Estimates, from a fitted model

For each compound: ML-estimated band gap [eV]; ML-estimated hardness [GPa]; ML-estimated low-frequency dielectric constant; ML-estimated thermal conductivity [W/m·K]; ML-estimated incompressibility [GPa]
Y₄Ge₃S₆O₆ = 3.4 5.1 11.0 2.60 80
CsGeO₃ = 4.8 2.56 7.1 1.84 30.3
La₁.₂₉Bi₀.₇₁S₃ = 1.3 2.18 40.3 0.87 61
Tl₂SiHgTe₃.₈₄P₀.₁₆ = 0.8 0.90 32.4 0.345 23.2
LaBSe₃ = 2.1 2.53 15.0 1.27 49.1
Cr₂Cd₀.₉₆Cu₀.₀₄Se₄ = 1.2 3.07 12.0 2.91 79
Ca₆La₂Cr₃Se₁₀F₇ = 1.4 3.28 14.6 1.43 61
RbGa₅S₆ = 2.8 2.30 9.2 2.37 28.6